Surrogate-model predictions for materials that may not exist (not calculations).

We ran ML-r²SCAN on amorphous Sn57Ga25Zn18 oxide (remark: a learned potential made the glass) and found that its static dielectric constant ε0 is 14.

When amorphous La78Zr22 oxide is calculated with ML-r²SCAN with HSE06's shift (remark: a learned potential made the glass; this method failed a lab check), the predicted E_Tauc is 5.1 eV.

When Ti4Ca5O13 in Cmc2_1 is calculated with ML-r²SCAN, the conduction-band effective mass is 1.1 m_e.

We ran ML-r²SCAN on a-Fe77Ta13Sr10 (remark: a learned potential made the glass) and found that its formation energy is 0.2 eV/atom.

When neutral V_Y in YAP (AlYO3) (Y-rich conditions) is calculated with ML-r²SCAN, the E_form is 14.3 eV.

When HgSr2Se3 in Cc is calculated with ML-r²SCAN and r²SCAN+rVV10, the electronic part of the relative permittivity (εel) is 6.1.

We ran an ML model of the study of adsorption in HSE06 (starting from r²SCAN's structures) on Mg5Cr4 (301) in I4/mmm and found that its HSE06 adsorption energy of H2O is -0.7 eV.

We ran ML-r²SCAN on Lu4Yb2O9 in P-1 (remark: without LO-TO splitting) and found that its ω_max(Γ) is 640 cm-1.